Estimates for ideal, clean interfaces

Within surrogate r²SCAN+rVV10, Rh(001) on Sr-ended SrHfO3(010) (orthorhombic perovskite structure) (remark: this method failed a lab check: a work of adhesion's change between two substrates) is found to have a work of separation of 1.3 J/m².
the LaBi(100) [Fm-3m]/NaBr(100) [Fm-3m] interface was studied in surrogate r²SCAN+rVV10 (remark: this method failed a lab check: work of separation), where its work of separation equals 0.3 J/m².
I4/mcm Mo2B(211) on P4/mmm CuAu(101) was studied in surrogate r²SCAN+rVV10, where its work of separation equals 3.4 J/m².
Within surrogate r²SCAN+rVV10, the Nb4N5(100) [I4/m]/Nb4AlC3(0001) [P6_3/mmc] interface is found to have a work of separation of 3.5 J/m².
Within surrogate r²SCAN+rVV10, the YMg(100) [Pm-3m]/AlGa3N4(010) [Cm] [wurtzite (11-20)] interface (remark: this method failed a lab check: work of separation) is found to have a work of separation of 3.4 J/m².
Within surrogate r²SCAN+rVV10, the TiTc(110) [Pm-3m]/FePt(001) [P4/mmm] interface is found to have a work of separation of 5.1 J/m².
Within surrogate r²SCAN+rVV10, the PdHg(110) [P4/mmm]/ZnCN2(100) [I-42d] interface (remark: this method failed a lab check: work of separation) is found to have a work of separation of 0.5 J/m².
Within surrogate r²SCAN+rVV10, P4/mmm CoPt(101) on I4/mmm TiAl3(001) is found to have a work of separation of 4.4 J/m².